Estimates only: a machine-learned model predicted what each named method would give, and no value below is a calculation or measurement. Some random noise has been added.

At the ML-hybrid DFT (HSE06) level, the complex binding energy (neutral pair from neutral constituents, positive = bound) for a S–Sb defect pair (S_i–Sb_Ti) in rutile (TiO2) is 1.7 eV.
The ML-hybrid DFT (HSE06) result for the attachment energy (one extra neutral interstitial joining a neutral cluster, positive if bound) of the Al_i defect held at the vacancy-centred Sn4V cluster in Si (silicon) is 2.4 eV.
The ML-DFT (r2SCAN) value of the bulk-to-interface segregation energy for a single scandium interstitial at the junction of a-AlLaO3 and Ge(100) (remark: an idealized interface; a learned potential made the glass) is -4.8 eV.
Checked the ML-hybrid DFT (HSE06) pair binding energy (neutral defects, positive = bound) for Br on As's site next to interstitial Al in zinc-blende GaAs (F-43m) and got 0.7 eV.
If you need the interfacial work of separation (both surfaces relaxed, impurity retained by the one that binds it more strongly) for the Na(110)/rhombohedral perovskite-type LaAlO3(10-10) junction incorporating oxygen impurities at 4.3e14 cm⁻² (remark: this method failed a lab check: a work of adhesion's change between two substrates), ML-r2SCAN+rVV10 gives 1.4 J/m².
Method: ML-r2SCAN+rVV10; property: relaxed adhesion energy (work per area to split the interface, minimized over which surface keeps the impurity); structure: Ag(001) on ZrO2(101) (tetragonal zirconia type) with sulfur impurities at 1.3e15 cm⁻² between them (remark: this method failed a lab check: a work of adhesion's change between two substrates); value: 0.31 J/m².
The ML-DFT (r2SCAN) data give the solute segregation energy (energy with the dopant at its preferred interface site less that with it in the semiconductor) for substitutional gallium at an interface site in the Sn/Ge(111) stack (remark: an idealized interface) as -0.48 eV.
Based on ML-hybrid DFT (HSE06), the vacancy-dopant cluster binding energy (amount by which the neutral cluster lies below all its isolated neutral parts) for a monovacancy with two Ga and one Mg substituted in its first shell in diamond cubic elemental silicon (#227) is estimated at about 4.6 eV.
The ML-DFT (r2SCAN) result for the interfacial segregation energy of one zirconium atom in an interstitial position placed at the Fe-on-Ge(110) interface (remark: an idealized interface) is -2.7 eV.
At the ML-hybrid DFT (HSE06) level, the binding energy of the complex (neutral pair from neutral constituents, energy cost of separating the pair) for an interstitial C atom next to a substitutional Br impurity at the As site in zinc-blende GaAs (F-43m, cubic) is 0.96 eV.
The short answer is that the ML-r2SCAN+rVV10 relaxed interfacial work of separation for an overlayer of In(101) on fluorite-type CeO2(111) with phosphorus at 5.6 atoms per nm² at the buried interface (remark: this method failed a lab check: a work of adhesion's change between two substrates) is about 1.0 J/m².
With exchange and correlation described by ML-hybrid DFT (HSE06), the pairing energy (energy released on pairing) for neutral defects for a substitutional Sn impurity at the Si site next to a substitutional Br impurity at the Ge site (Sn_Si–Br_Ge) in zinc blende SiGe (F-43m, ordered alloy) is 0.9 eV.
As for the Cl$_\text{i}$–Zn$_\text{i}$ center in rock-salt MgO, the complex binding energy for neutral defects (> 0 is attractive) with ML-hybrid DFT (HSE06) comes out at about 6.8 eV.
The ML-hybrid DFT (HSE06) data give the pairing energy (energy cost of separating the pair) for neutral defects for Ag on Ga's site next to interstitial Fe in wurtzite GaN (P63mc) as 4.1 eV.
The value we adopt for the ML-hybrid DFT (HSE06) pair binding energy (isolated defects minus complex) for neutral pair from neutral constituents of the complex formed by interstitial O and a substitutional Hf impurity (Oᵢ–Hf_Ge) in diamond-cubic germanium (Fd3̄m, cubic) is about 2.0 eV.
The ML-hybrid DFT (HSE06) number for the attachment energy (one extra neutral interstitial joining a neutral cluster, positive if bound) of the complex formed when a single iron interstitial joins a vacancy with two Sn on neighbouring lattice sites in Ge is 3.1 eV.
Property: binding energy of the complex (isolated defects minus complex) for neutral pair from neutral constituents; system: an interstitial Cl atom paired with an interstitial vanadium atom in c-boron nitride; ML-hybrid DFT (HSE06) value: 4.61 eV.
System: Rh(001) in contact with fluorite-type CaF2(111) across an interface containing silicon impurities at 4.9e14 cm⁻² (remark: this method failed a lab check: a work of adhesion's change between two substrates); functional: ML-r2SCAN+rVV10; relaxed adhesion energy (work per area to split the interface, minimized over which surface keeps the impurity): 0.62 J/m².
